Crystal	Functional	Ec − EF at the interface [eV]
V (110) on In2O3 (0001) (corundum structure)	ML-r2SCAN+rVV10 with HSE06 band edges	-0.74
Ce (001) on LiCl (001) (rock salt type)	ML-r2SCAN+rVV10 with HSE06 band edges	2.34
Sr (111) on Sr2TiO4 (001) (K2NiF4 type)	ML-r2SCAN+rVV10 with HSE06 band edges	-0.13
Pb (111) on Li3PO4 (010) (lithiophosphate type)	ML-r2SCAN+rVV10 with HSE06 band edges	4.40
Ga (010) on BaO (110) (rock salt type)	ML-r2SCAN+rVV10 with HSE06 band edges	0.41
TiN (001) on Al2O3 (100) (β-gallia structure)	ML-r2SCAN+rVV10 with HSE06 band edges	1.46
Pt (111) on BeO (10−10) (wurtzite type)	ML-r2SCAN+rVV10 with HSE06 band edges	6.16
CoAl(110) on La2SiO5(−101) (X1 oxyorthosilicate structure)	ML-r2SCAN+rVV10 with HSE06 band edges	2.70
Au(001) on K-ended KMgF3(001) (cubic perovskite structure)	ML-r2SCAN+rVV10 with HSE06 band edges	5.96
Pb (111) on BaWO4 (001) (scheelite type)	ML-r2SCAN+rVV10 with HSE06 band edges	2.02
Na (110) on B2O3 (01−11) (trigonal boria type)	ML-r2SCAN+rVV10 with HSE06 band edges	1.56
Rh (001) on In2O3 (11−20) (corundum structure)	ML-r2SCAN+rVV10 with HSE06 band edges	-0.25
Ir (001) on ZnTiO3 (0001) (ilmenite type)	ML-r2SCAN+rVV10 with HSE06 band edges	2.30
Cu (111) on YOF (0001) (rhombohedral oxyfluoride type)	ML-r2SCAN+rVV10 with HSE06 band edges	3.34
TiN (001) on Y2SiO5 (−111) (X2 oxyorthosilicate type)	ML-r2SCAN+rVV10 with HSE06 band edges	2.01
CoAl (110) on Li-terminated LiAlO2 (101) (γ-LiAlO2 type)	ML-r2SCAN+rVV10 with HSE06 band edges	2.64
Re (0001) on InTaO4 (010) (wolframite type)	ML-r2SCAN+rVV10 with HSE06 band edges	1.56
Li(110) on MgO(001) (rock salt structure)	ML-r2SCAN+rVV10 with HSE06 band edges	1.99
CuZn (110) on Sr-terminated SrHfO3 (101) (orthorhombic perovskite type)	ML-r2SCAN+rVV10 with HSE06 band edges	2.57
Ni (001) on CaZrO3 (001) (orthorhombic perovskite type)	ML-r2SCAN+rVV10 with HSE06 band edges	1.85
Rh (111) on TeO2 (100) (paratellurite type)	ML-r2SCAN+rVV10 with HSE06 band edges	2.10
Mg (0001) on LaScO3 (010) (orthorhombic perovskite type)	ML-r2SCAN+rVV10 with HSE06 band edges	1.89
Cr(110) on SiC(11−20) (4H structure)	ML-r2SCAN+rVV10 with HSE06 band edges	1.35
Au (001) on BaWO4 (101) (scheelite type)	ML-r2SCAN+rVV10 with HSE06 band edges	3.65